C12H9N2O5PV in P21/m | ML-HSE06 | estimated VBM–CBM gap 3.15 eV
Mg5Pd2Sr6Y3Zn2 in Pm | ML-r2SCAN | plasma frequency 2.23 eV